glassy As10Sb15Se48Te27 / an ML model of a learned potential / density 5.09 g/cm³
Ga3NiB2(010) slab (Fmm2) / ML-r²SCAN / surface energy 0.92 J/m²
interface of AlGaSb (Al content 43.75%) with In0.0625Al0.9375As0.4375Sb0.5625, pseudomorphic on InAs(001) / ML-HSE06+SOC (remark: this method failed a lab check) / hole barrier from the first layer into the second 0.42 eV
Gd2TeSe2(100) slab (Pnma) / ML-r2SCAN+D4 / ionization energy 5.51 eV